Machine-learning estimates, not calculations

A substitutional aluminum impurity at the zirconium site next to a substitutional magnesium impurity at the zirconium site in zircon-type ZrSiO4 was studied in ML-HSE06 (remark: shallow levels aren't counted), where its double acceptor level (−/2−) above Ev equals 1.57 eV.

A substitutional boron impurity at the silicon site next to a substitutional manganese impurity at the silicon site in β-silicon nitride (No. 176) was studied in ML-HSE06 (remark: shallow levels aren't counted), where its double acceptor level (−/2−) above Ev equals 2.7 eV.

Within estimated HSE06, S on O's site next to Sn on Ge's site in α-quartz GeO2 (P3121) (remark: shallow levels aren't counted) is found to have a donor level (+/0) above Ev of 1.56 eV.

Within surrogate HSE06, cobalt on a lattice site next to potassium on a lattice site in diamond-cubic germanium (remark: shallow levels aren't counted) is found to have a double acceptor level (−/2−) above Ev of 0.63 eV.

A substitutional arsenic impurity at the oxygen site next to a vacant oxygen site in β-gallium oxide (No. 12) was studied in estimated HSE06 (remark: shallow levels aren't counted), where its transition level (5+/3+) above Ev equals 1.06 eV.

A substitutional silver impurity at the hafnium site next to a substitutional scandium impurity at the hafnium site in monoclinic hafnium oxide was studied in ML-estimated HSE06 (remark: shallow levels aren't counted), where its transition level (3−/4−) above Ev equals 2.34 eV.

Mo on Ga's site next to Mo on Ga's site in wurtzite GaN (P63mc) was studied in ML-estimated HSE06 (remark: shallow levels aren't counted), where its donor level (+/0) above Ev equals 2.41 eV.

A substitutional hafnium impurity at the zirconium site next to a substitutional molybdenum impurity at the zirconium site in monoclinic zirconia was studied in ML-HSE06 (remark: shallow levels aren't counted), where its double donor level (2+/+) above Ev equals 2.72 eV.

Within ML-HSE06, a substitutional gallium impurity at the aluminum site next to interstitial nickel in α-alumina (No. 167) (remark: shallow levels aren't counted) is found to have a transition level (0/2−) above Ev of 7.15 eV.

Within ML-HSE06, a substitutional cadmium impurity at the cerium site next to interstitial manganese in ceria (CeO2) (remark: shallow levels aren't counted) is found to have a donor level (+/0) above Ev of 2.28 eV.

Within ML-HSE06, a substitutional oxygen impurity at the selenium site next to interstitial vanadium in 2H-tungsten diselenide (remark: shallow levels aren't counted) is found to have a double donor level (2+/+) above Ev of 0.86 eV.

Re on Zn's site next to Si on S's site in zinc-blende ZnS (F-43m) was studied in ML-HSE06 (remark: shallow levels aren't counted), where its double donor level (2+/+) above Ev equals 0.35 eV.